# Approximate values from a learned model for real and hypothetical materials (not calculations)

We ran ML-r2SCAN on AgHf2Ta (P4/mmm) (remark: probably metallic, and in good metals electrons carry most of the heat) and found that its glass limit of κ_lat is 0.565 W/mK.
We ran ML-r2SCAN on GeRu (C2/m) (remark: probably metallic, and in good metals electrons carry most of the heat) and found that its glass limit of κ_lat is 1.11 W/mK.
When Ag8Co3Sc3 (Immm) is calculated with ML-r2SCAN (remark: probably metallic, and in good metals electrons carry most of the heat), the glass limit of κ_lat is 0.672 W/mK.
We ran ML-r2SCAN on BiRb5Si2 (I4/mcm) and found that its glass limit of κ_lat is 0.260 W/mK.
We ran ML-r2SCAN on InPtZn (Pnma) (remark: probably metallic, and in good metals electrons carry most of the heat) and found that its glass limit of κ_lat is 0.555 W/mK.
We ran ML-r2SCAN on InMg4Sn5 (P4/mmm) (remark: probably metallic, and in good metals electrons carry most of the heat) and found that its glass limit of κ_lat is 0.379 W/mK.
When AgRhSr (P6_3/mmc) is calculated with ML-r2SCAN (remark: probably metallic, and in good metals electrons carry most of the heat), the glass limit of κ_lat is 0.532 W/mK.
When AgHfNiPd (Pmmm) is calculated with ML-r2SCAN (remark: probably metallic, and in good metals electrons carry most of the heat), the glass limit of κ_lat is 0.789 W/mK.